# Learned estimates of DFT results for materials that may not exist

At the ML-r2SCAN level, RhPdRuAl (P4mm, No. 99) shows a real part of the dielectric function at 633 nm of -11.1.
According to ML-r2SCAN, La2Mg2Rh4B (I4/mmm, No. 139) has a real part of the dielectric function at 633 nm of 3.1.
According to ML-r2SCAN, CaLaMgGa (P4mm, No. 99) has a real part of the dielectric function at 633 nm of -7.6.
According to ML-r2SCAN, Sr2Ag4BiSb3 (P-4m2, No. 115) has a real part of the dielectric function at 633 nm of 9.9.
According to ML-r2SCAN, Mg2In7 (P-31m, No. 162) has a real part of the dielectric function at 633 nm of -40.8.
According to ML-r²SCAN+rVV10, BaCuO2 (P4/nmm) has a real part of the dielectric function at 633 nm of 3.0.
At the ML-r2SCAN level, RaRuSn4 (I4/mcm, No. 140) shows a real part of the dielectric function at 633 nm of 6.7.
According to ML-r2SCAN, Hf4SnPN2 (P-6m2, No. 187) has a real part of the dielectric function at 633 nm of -0.3.
According to ML-r2SCAN, NiRuIr6 (P4/mmm, No. 123) has a real part of the dielectric function at 633 nm of -26.0.
At the ML-r2SCAN level, Pd4Pt3Sn (C2/m, No. 12) shows a real part of the dielectric function at 633 nm of -12.5.
According to ML-r2SCAN, La5S7 (C2/m, No. 12) has a real part of the dielectric function at 633 nm of 5.1.
According to ML-r2SCAN, Ac2Al4Pt3 (Pmn21, No. 31) has a real part of the dielectric function at 633 nm of -2.3.
According to ML-r2SCAN, Rh3Sn2B (Fddd, No. 70) has a real part of the dielectric function at 633 nm of 2.6.
According to ML-r2SCAN, LaYLi (Amm2, No. 38) has a real part of the dielectric function at 633 nm of -9.5.
At the ML-r2SCAN level, CaSbIr2Al (I-4m2, No. 119) shows a real part of the dielectric function at 633 nm of -0.9.
At the ML-r2SCAN level, TbYRh (P63mc, No. 186) shows a real part of the dielectric function at 633 nm of 1.8.